formula & functional & remark & result \\
\hline
ScNi$_{2}$/AlP(110) stack & ML-r²SCAN & - & interface energy E$_{int}$ 0.30 J m-2 \\
non-crystalline Al$_{15}$Ge$_{23}$S$_{62}$ & ML-HSE & a learned potential made the glass & estimated band gap (tail states excluded) 3.03 eV \\